{"formula": "Bi6SO12", "sg": "R-3", "case": "V_S⁰ defect, S-rich", "xc": "ML-r2SCAN", "defect formation energy [eV]": 7.65}
{"formula": "Sc2CrMn3", "sg": "P6_3/mmc", "case": "V_Mn⁰ defect, Mn-rich", "xc": "ML-r2SCAN", "defect formation energy [eV]": 1.79}
{"formula": "Ba2InSbTe5", "sg": "Pnma", "case": "V_Te⁰ defect, Te-rich", "xc": "ML-r2SCAN", "defect formation energy [eV]": 1.43}
{"formula": "TaO(AsO4)", "sg": "P4/n", "case": "V_O⁰ defect, O-rich", "xc": "ML-r2SCAN+U+rVV10", "defect formation energy [eV]": 2.53}
{"formula": "BaSr2Cu6Bi3", "sg": "Cmcm", "case": "V_Sr⁰ defect, Sr-rich", "xc": "ML-r2SCAN", "defect formation energy [eV]": 2.74}
{"formula": "SrRuO3", "sg": "I4/mcm", "case": "neutral O vacancy, O-rich", "xc": "ML-r2SCAN", "defect formation energy [eV]": 3.80}
{"formula": "Ca3Y2SiO4", "sg": "C2/m", "case": "V_O⁰ defect, O-rich", "xc": "ML-r2SCAN", "defect formation energy [eV]": 6.90}
{"formula": "Zr3GeO2(AsO4)4", "sg": "Cm", "case": "V_O⁰ defect, O-rich", "xc": "ML-r2SCAN", "defect formation energy [eV]": 2.02}
{"formula": "La4AgCl3", "sg": "R-3m", "case": "V_Cl⁰ defect, Cl-rich", "xc": "ML-r2SCAN+rVV10", "defect formation energy [eV]": 4.03}
{"formula": "Sc3Pb3WO10", "sg": "C2/c", "case": "V_O⁰ defect, O-rich", "xc": "ML-HSE06", "defect formation energy [eV]": 4.93}
{"formula": "Hf3CAs", "sg": "Cmcm", "case": "V_C⁰ defect, C-rich", "xc": "ML-r2SCAN", "defect formation energy [eV]": 2.96}
{"formula": "Cs2U2W2O13", "sg": "P-1", "case": "V_W⁰ defect, W-rich", "xc": "ML-r2SCAN", "defect formation energy [eV]": 13.57}
{"formula": "CsCaH9C2O10", "sg": "P2_1", "case": "V_O⁰ defect, O-rich", "xc": "ML-r2SCAN+U", "defect formation energy [eV]": 3.03}
{"formula": "BiCu3S4", "sg": "I-42m", "case": "V_Bi⁰ defect, Bi-rich", "xc": "ML-r2SCAN", "defect formation energy [eV]": 2.27}
{"formula": "CuAl3TeS4", "sg": "C2", "case": "V_Te⁰ defect, Te-rich", "xc": "ML-r2SCAN+rVV10", "defect formation energy [eV]": 2.86}
{"formula": "LaCoO3", "sg": "Pnma", "case": "V_O⁰ defect, O-rich", "xc": "ML-r2SCANh", "defect formation energy [eV]": 3.12}